Surrogate-model predictions

We ran estimated DFT-HSE06 on Be on Ge's site next to Br on O's site in α-quartz GeO2 (P3121) (remark: shallow levels aren't counted) and found that its transition level below conduction band (0/-1) is 3.28 eV.